Learned estimates of DFT results for materials that may not exist (not calculations):

ML-hybrid DFT (HSE06) predicts that trigonal Rb₅Th₆Sn₂Sb₁₀Te in P3m1 has a predicted Eg of 0.06 eV.
ML-hybrid DFT (HSE06) predicts that hexagonal W₅S₈ in P6₃/mmc has a predicted Eg of 1.18 eV.
ML-hybrid DFT (HSE06) gives tetragonal Sr₄GeS₅ in P4/mbm a predicted Eg of 2.04 eV.
ML-hybrid DFT (HSE06) predicts that trigonal Fe₅Se₈ in P3̄m1 has a predicted Eg of 0.00 eV.
ML-hybrid DFT (HSE06) gives NaAgIn2Te4 in Pc a predicted Eg of 1.60 eV.
ML-HSEsol gives monoclinic Cu₃HgLaSnO₆ in C2 a predicted Eg of 1.88 eV.
ML-hybrid DFT (HSE06) predicts that monoclinic C₆H₄I₂O₂ in P2₁/c has a predicted Eg of 3.50 eV.
ML-hybrid DFT (HSE06) gives RaGa(BO3)Cl2 in P63/m a predicted Eg of 6.09 eV.